{"compound": "Mg2IrH7", "space_group": "R-3m", "method": "ML-r²SCAN", "CBM effective mass [m_0]": 0.58}
{"compound": "FeGaBO4", "space_group": "Fmmm, No. 69", "method": "ML-r²SCAN, without spin-orbit coupling, over all directions", "CBM effective mass [m_0]": 0.49}
{"compound": "Sn15CaTe16", "space_group": "Im-3m, No. 229", "method": "ML-HSEsol", "E_form [eV per atom]": -0.38}
{"compound": "IrAsO3", "space_group": "P21/c", "method": "ML-r²SCAN", "CBM effective mass [m_0]": 1.52}
{"compound": "amorphous S0.54La0.23Ba0.23", "method": "ML-r²SCAN+rVV10", "remark": "a learned potential made the glass", "ΔE_form [eV per atom]": -2.16}
{"compound": "Ru4ThAs10P2", "space_group": "C2/c, No. 15", "system": "hydrogen interstitial (H_i)", "method": "ML-r²SCAN+rVV10 with HSE06 band edges", "remark": "further charges may be stable", "(1+/0) CTL above the VBM [eV]": 0.69}
{"compound": "β-Al0.5In0.25Ga1.25O3/β-In0.5Al0.5GaO3 interface (substrate: β-AlIn0.25Ga0.75O3(−201))", "method": "an ML model of a dielectric-dependent hybrid+SOC", "remark": "this method failed a lab check", "valence band offset E_v(first layer) − E_v(second layer) [eV]": -0.27}
{"compound": "Zr3PbC", "space_group": "I4/mcm", "system": "(310) surface", "method": "ML-RPBE", "energy of adsorption of COOH (GGA-RPBE) [eV]": -2.31}